Every entry in this file is a machine-learned estimate of what the listed functional would return, not a calculated or measured result. Some random noise has been added.

When Nb_Ga-Ba_Ga in zinc blende gallium monophosphide (F-43m) is treated with ML-hybrid DFT (HSE06), the pairing energy for neutral pair from neutral constituents (energy cost of separating the pair) is 2.8 eV.
The ML-hybrid DFT (HSE06) functional places the binding energy of the complex (neutral defects, energy cost of separating the pair) for Bi on O's site next to interstitial F in bixbyite In2O3 (Ia-3) at 1.5 eV.
ML-hybrid DFT (HSE06) pair stabilization energy (energy saved by combining two neutral defects into a neutral complex) for the 1NN complex of the tungsten adatom with the sulfur adatom in molybdenum ditelluride monolayer: 1.0 eV.
Our ML-hybrid DFT (HSE06) estimate of the pairing energy (neutral pair from neutral constituents, positive means attraction) for the Bi–Cr complex (BiS–CrMo) in molybdenite (moly disulfide) (#194) is about 0.0 eV.
In ML-hybrid DFT (HSE06), the binding energy E_b for neutral pair from neutral constituents (energy cost of separating the pair) associated with Mn_Sn-Si_O in cassiterite (tin dioxide) is 1.4 eV.
The association energy (positive means attraction) for neutral pair from neutral constituents that ML-hybrid DFT (HSE06) assigns to Y on Ti's site next to interstitial Nb in rutile TiO2 (P42/mnm) is 3.8 eV.
ML-hybrid DFT (HSE06) predicts the binding energy of the complex (positive = bound) for neutral defects for As on O's site next to Zn on Al's site in α-Al2O3 (R-3c) to be 1.6 eV.
The short answer is that the ML-hybrid DFT (HSE06) complex binding energy (positive means attraction) for neutral defects for a vacancy of In next to interstitial Pd in CuAu-I ordered InGaAs2 (P-4m2, an ordered alloy) is about 2.21 eV.
Property: binding energy (positive if they attract) (between neutral defects); system: a vacancy–arsenic defect pair (Vac_In–As_Ga) in ZnGaInO4 (P2/m, #10, an ordered alloy); ML-hybrid DFT (HSE06) value: 4.3 eV.
The value we adopt for the ML-hybrid DFT (HSE06) pairing energy (isolated defects minus complex) for neutral pair from neutral constituents of the copper-aluminum pair (Cu_i–Al_i) in cassiterite (SnO2) is -0.18 eV.
As for O on P's site next to interstitial W in zinc-blende GaP (F-43m), the binding energy E_b (energy cost of separating the pair) for neutral defects with ML-hybrid DFT (HSE06) comes out at 1.20 eV.
ML-hybrid DFT (HSE06) predicts the Eb for neutral pair from neutral constituents (positive = bound) for the complex formed by carbon at an interstitial site and a scandium-on-silicon substitution in β-Si3N4 to be 2.2 eV.
